{"compound": "Si0.94Mg0.06O1.48N0.3 glass", "method": "ML-r2SCAN+rVV10", "remark": "a learned potential made the glass", "density [g/cm³]": 2.43}
{"compound": "amorphous W73Zr15Fe12", "method": "ML-DFT (r2SCAN)", "remark": "a learned potential made the glass", "density [g/cm³]": 15.36}
{"compound": "a-Ge₁₂As₁₂Sb₁₅S₆₁", "method": "ML-r2SCAN+rVV10", "remark": "a learned potential made the glass", "density [g/cm³]": 3.33}
{"compound": "amorphous Al43Zr35Mg22 oxide", "method": "ML-r2SCAN+rVV10", "remark": "a learned potential made the glass", "density [g/cm³]": 4.10}
{"compound": "amorphous La89Mo11 oxynitride with 9% N", "method": "ML-r2SCAN+rVV10", "remark": "a learned potential made the glass", "density [g/cm³]": 6.18}
{"compound": "a-B₀.₄₉Ge₀.₃₉Al₀.₁₂O₁.₂₃₃N₀.₃₀₈", "method": "ML-r2SCAN+rVV10", "remark": "a learned potential made the glass", "density [g/cm³]": 2.99}
{"compound": "a-As₁₅Sb₅₆Te₉S₂₀", "method": "ML-r2SCAN+rVV10", "remark": "a learned potential made the glass", "density [g/cm³]": 5.42}
{"compound": "amorphous 85.1TeO₂·14.9Al₂O₃", "method": "ML-r2SCAN+rVV10", "remark": "a learned potential made the glass", "density [g/cm³]": 5.02}
{"compound": "amorphous W60Zr36In4 oxide", "method": "ML-r2SCAN+rVV10", "remark": "a learned potential made the glass", "density [g/cm³]": 5.54}
{"compound": "a-La₀.₄₅Hf₀.₄₂Y₀.₁₃O₁.₃₉₇N₀.₂₀₉", "method": "ML-r2SCAN+rVV10", "remark": "a learned potential made the glass", "density [g/cm³]": 7.36}
{"compound": "a-Si₀.₇₅Nb₀.₂₅O₀.₆₅₄N₀.₉₈₁", "method": "ML-r2SCAN+rVV10", "remark": "a learned potential made the glass", "density [g/cm³]": 3.53}
{"compound": "amorphous Si66Hf34 oxynitride with 50% N", "method": "ML-r2SCAN+rVV10", "remark": "a learned potential made the glass", "density [g/cm³]": 5.31}